monoclinic Hg₄Sn₇Mg₁₄Se₁₀S₂₂ (No. 15); ML-r²SCAN+rVV10 (remark: without LO-TO splitting); highest zone-center phonon: 380 cm⁻¹
cubic AlZrSr₂ (No. 225); ML-DFT-r2SCAN (remark: without LO-TO splitting); highest zone-center phonon: 216 cm⁻¹